Estimates for ideal, clean interfaces

crystal  method  remark  ideal work of separation [J m-2]
Ni(001) on top of B-terminated aluminium diboride-structured MgB2(0001)  estimated r²SCAN+rVV10  this method has passed no lab check, and failed one on pairs that react  5.3
R-3c Ti2O3(0001) on Fd-3m YNi2(111)  estimated r²SCAN+rVV10  -  3.3
Ni(001) on top of zircon-structured HfSiO4(100)  estimated r²SCAN+rVV10  this method failed a lab check: a work of adhesion's change between two substrates  1.3
P6/mmm LaCu2(10-11) on I-4 ZnAl2Se4(100)  estimated r²SCAN+rVV10  this method failed a lab check: work of separation  1
tetragonal KrF2(101) on enargite Cu3AsS4(010)  estimated r²SCAN+rVV10  -  0.7
P6222 NbGe2(10-10) on Immm Nb3B4(001)  estimated r²SCAN+rVV10  -  3.9
tetragonal Pd4S(110) on orthorhombic MgB4(101)  estimated r²SCAN+rVV10  this method failed a lab check: work of separation  3.5
P63/mmc Tb(10-10) on P-3m1 Nd2O3(01-11)  estimated r²SCAN+rVV10  this method failed a lab check: work of separation  1.7
orthorhombic Pd3B(001) on trigonal Te(10-10)  estimated r²SCAN+rVV10  this method failed a lab check: work of separation  1.4
orthorhombic ScAlO3(001) on monoclinic YTaO4(010)  estimated r²SCAN+rVV10  -  1.3
cubic RbCl(100) on cubic SrTe(100)  estimated r²SCAN+rVV10  -  0.5
tetragonal W5Si3(100) on orthorhombic Nb3B4(001)  estimated r²SCAN+rVV10  -  3
hexagonal MoTe2(0001) on rhombohedral BaSiF6(11-20)  estimated r²SCAN+rVV10  -  0.2
Fm-3m Pt(111) on I-42m Cu2ZnSiTe4(110)  estimated r²SCAN+rVV10  this method failed a lab check: work of separation  1.5
hexagonal AuSn(0001) on fcc Ni(110)  estimated r²SCAN+rVV10  -  3.2
C2/m MnPS3(001) on P2/c InNbO4(110)  estimated r²SCAN+rVV10  -  0.3